Estimated by a model fitted to DFT

| Formula | Case | Theory | Result |
|---|---|---|---|
| tetragonal ZrO2 | mobile interstitial Ru with charge +2 | ML-predicted r2SCAN | migration energy 2.67 eV |
| MoS2 | 0 state of interstitially diffusing Cu, bulk 2H | ML-HSE06 | long-range migration barrier 0.54 eV |